Output of a DFT surrogate (not first-principles results).

| crystal | functional | remark | result |
|---|---|---|---|
| GaAs1−xPx (x = 0.0625)/In0.125Al0.25Ga0.625P heterojunction, pseudomorphic on GaP(001) | ML-HSE06+SOC | this method failed a lab check | conduction-band offset (In0.125Al0.25Ga0.625P minus GaAs0.9375P0.0625) -0.12 eV |
| In0.125Al0.875As/GaAs on Al0.25Ga0.75Sb(001) | ML-HSE06+SOC | this method failed a lab check | conduction-band offset (GaAs minus In0.125Al0.875As) -0.60 eV |
| In0.9375Ga0.0625As0.9375Sb0.0625/In0.5Al0.1875Ga0.3125As0.8125Sb0.1875 heterojunction, pseudomorphic on InAs(001) | ML-HSE06+SOC | this method failed a lab check | conduction-band offset (In0.5Al0.1875Ga0.3125As0.8125Sb0.1875 minus In0.9375Ga0.0625As0.9375Sb0.0625) 0.33 eV |
| Al0.875Ga0.125As/AlP on In0.5Al0.5As(001) | ML-HSE06+SOC | this method failed a lab check | conduction-band offset (AlP minus Al0.875Ga0.125As) -0.41 eV |
| AlxGa1−xN (x = 0.0625)/In0.125Al0.375Ga0.5N heterojunction, pseudomorphic on Al0.4375Ga0.5625N(10−10) | ML-HSE06+SOC | this method failed a lab check | conduction-band offset (In0.125Al0.375Ga0.5N minus Al0.0625Ga0.9375N) -0.06 eV |
| InxAl1−xP (x = 0.0625)/Al0.5625Ga0.4375As0.5625P0.4375 heterojunction, pseudomorphic on GaP(110) | ML-HSE06+SOC | this method failed a lab check | conduction-band offset (Al0.5625Ga0.4375As0.5625P0.4375 minus In0.0625Al0.9375P) 0.18 eV |
| In0.875Al0.125As0.5P0.5/AlP heterojunction, pseudomorphic on GaAs(001) | ML-HSE06+SOC | this method failed a lab check | conduction-band offset (AlP minus In0.875Al0.125As0.5P0.5) -0.08 eV |
| InxGa1−xAs (x = 0.4375)/InxAl1−xAs (x = 0.625) heterojunction, pseudomorphic on GaAs(001) | ML-HSE06+SOC | this method failed a lab check | conduction-band offset (In0.625Al0.375As minus In0.4375Ga0.5625As) 0.29 eV |